| crystal | space group | theory | total infrared intensity [km/mol] |
|---|---|---|---|
| Ba₂₆TmO₂₆N | Imm2 | ML-r²SCAN | 28625 |
| BiNiAtO6 | P-31c | ML-r2SCAN+U and HSE06 | 8232 |
| Cs₃UF₇ | Cm | ML-r2SCAN+U and HSE06 | 2252 |
| Fr₂NaAlF₆ | Fm-3m | ML-r²SCAN | 2370 |
| LuO(OH) | Pmn21 | ML-r²SCAN | 2769 |
| K3Na14Cd2B3O15 | P-4m2 | ML-r²SCAN | 12941 |
| Cs5Nd4Si4O16F | I-4 | ML-r²SCAN | 19142 |
| Li3OCl | Pnma | ML-r2SCAN+rVV10 and r2SCAN | 1911 |